MgFe₅V₆O₂₄ (space group P1̄, triclinic) by ML-r2SCAN+U -> distance to the next conduction band of its spin 0.0 eV
Ni3RhF9 (space group Cc) by ML-r²SCAN -> distance to the next conduction band of its spin 0.0 eV
PbZnCo₂F₈ (space group Pc, monoclinic) by ML-r2SCAN+U -> distance to the next conduction band of its spin 0.1 eV
C₃₈H₂₄Co₂Br₆O₁₀ (space group P1̄, triclinic) by ML-r2SCAN+rVV10 -> distance to the next conduction band of its spin 0.0 eV
MnSnSiO₆ (space group P4₂nm, tetragonal) by ML-r2SCAN+U -> distance to the next conduction band of its spin 0.1 eV
C₄H₄ClCuO₄PS (space group P2₁/c, monoclinic) by ML-r2SCAN+rVV10 -> distance to the next conduction band of its spin 0.0 eV
TlInCeCl₆ (space group P3̄1c, trigonal) by ML-r2SCAN+U -> distance to the next conduction band of its spin 0.0 eV
KTeCeSe₃ (space group C2, monoclinic) by ML-r2SCAN+rVV10 -> distance to the next conduction band of its spin 0.1 eV
NiTiF₆ (space group R3̄, rhombohedral) by ML-r2SCAN+U -> distance to the next conduction band of its spin 0.0 eV
Sr₃CeCrS₆ (space group R3m, rhombohedral) by ML-r2SCAN+rVV10 -> distance to the next conduction band of its spin 0.1 eV
Cr3B7O13Br (space group F-43c) by ML-r2SCAN+U -> distance to the next conduction band of its spin 0.0 eV
BaCuO₂(O₂) (space group P1̄, triclinic) by ML-r2SCAN+U -> distance to the next conduction band of its spin 0.2 eV
C₁₀H₆Br₄CrF₂N₂ (space group P1̄, triclinic) by ML-r2SCAN+rVV10 -> distance to the next conduction band of its spin 0.1 eV
Sc₃MnP₂O₁₂ (space group P1̄, triclinic) by ML-r²SCAN -> distance to the next conduction band of its spin 1.1 eV
NiGa₂GeO₆ (space group C2/c, monoclinic) by ML-r2SCAN+U -> distance to the next conduction band of its spin 1.6 eV
Y3FeO7 (space group P21/c) by ML-r²SCAN -> distance to the next conduction band of its spin 0.0 eV